BeZn3Te3SeO12 (space group P2_1/m) by ML-DFT (r2SCAN) => mean electron mass 1.97 electron masses